Estimated by a model fitted to DFT

## monoclinic hafnium dioxide, substitutional tellurium impurity at the oxygen site complexed with a substitutional tungsten impurity at the hafnium site
ML-hybrid DFT (HSE06) results
remark: shallow levels aren't counted
transition level ε(2-/3-) measured from the VBM: 5.35 eV

## 2H-molybdenum(IV) sulfide (P63/mmc, #194), substitutional nitrogen impurity at the sulfur site complexed with a missing molybdenum atom
estimated hybrid DFT (HSE06) results
pairing energy for neutral defects (positive if bound): 0.45 eV

## sinoite (disilicon dinitride oxide), substitutional barium impurity at the silicon site complexed with chlorine in an interstitial position
surrogate hybrid DFT (HSE06) results
pairing energy for Ba_{Si}′ + Cl_{i}^{•} -> (Ba_{Si}-Cl_{i})^{×} (positive if bound): 2.37 eV

## wurtzite gallium(III) nitride (P63mc, #186), substitutional cadmium impurity at the gallium site complexed with a substitutional molybdenum impurity at the gallium site
ML-estimated hybrid DFT (HSE06) results
remark: shallow levels aren't counted
transition level ε(2+/+) measured from the VBM: 1.24 eV